Properties predicted by machine learning.

Calculations on the (1 0 1) surface plane of Ce$_3$Mo$_4$Pb$_4$ (Immm) with ML-RPBE yield a RPBE adsorption energy of N of -1.7 eV.